Predictions of a model fitted to DFT

compound, space group, system, method, remark, ionisation energy [eV]
Zn2Rb2OS2(10-1) slab, C2/m, from the bulk band edges, ML-HSE06 hybrid DFT, -, 4.90
zircon-type VSmO4(103) slab, -, from the bulk band edges, ML-HSE06 hybrid DFT, 4f levels left out, 8.61
DyGa3O6(001) slab, P-1, from the bulk band edges, ML-r2SCAN meta-GGA, 4f levels left out, 7.01
CuGdSrSe2S(100) slab, Cmcm, from the bulk band edges, ML-r2SCAN+rVV10, -, 4.57
SrGa12O19, P63/mmc, "(10-12) surface, from the bulk band edges", ML-r2SCAN meta-GGA, -, 6.51
PdPS(010) slab, P21/c, from the bulk band edges, ML-r2SCAN meta-GGA, -, 5.66
SrHf4P6O24(01-12) slab, R-3, from the bulk band edges, ML-HSE06 hybrid DFT, -, 9.16
La2F7(110) slab, P4122, from the bulk band edges, ML-r2SCAN+rVV10, -, 8.79
Sn6GeO8(110) slab, F-43m, from the bulk band edges, ML-r2SCAN+rVV10, -, 5.06
FeInSnO5(11-2) slab, C2/c, from the bulk band edges, ML-r2SCAN meta-GGA, -, 7.17
Sn2P2Se6(010) slab, Pc, from the bulk band edges, ML-r2SCAN meta-GGA, -, 5.69
ThLi2Cl8(10-1) slab, C2/m, from the bulk band edges, ML-r2SCAN+rVV10, -, 7.84
Al2PbS4(120) slab, Ama2, from the bulk band edges, ML-r2SCAN meta-GGA, -, 6.83
Ba2SiNiIrO7(-111) slab, P-1, from the bulk band edges, ML-HSE06 hybrid DFT, -, 5.05
scheelite-type NH4TcO4(100) slab, -, from the bulk band edges, ML-HSE06 hybrid DFT, -, 8.44
CuSe3O9, Cc, "(13-3) surface, from the bulk band edges", ML-HSE06 hybrid DFT, -, 9.00
Ba2Mg5Sn4Se18, P21, "(102) surface, from the bulk band edges", ML-r2SCAN+rVV10, -, 5.63
CaSr2BAs3(110) slab, P4/mmm, from the bulk band edges, ML-r2SCAN meta-GGA, -, 3.41
SnMgYLuO6(103) slab, P21, from the bulk band edges, ML-r2SCAN meta-GGA, -, 6.93
CaV2S10P2(010) slab, Fdd2, from the bulk band edges, ML-HSE06 hybrid DFT, -, 6.75
BaCr2P4O14(010) slab, P-1, from the bulk band edges, ML-HSE06 hybrid DFT, -, 7.61
ZrVP3O12(001) slab, C2/m, from the bulk band edges, ML-r2SCAN meta-GGA, -, 8.87
Li3SbSe3(011) slab, Pna21, from the bulk band edges, ML-r2SCAN+rVV10, -, 5.42
Fe2Pb3O5Cl2(001) slab, I4/mmm, from the bulk band edges, ML-HSE06 hybrid DFT, -, 6.96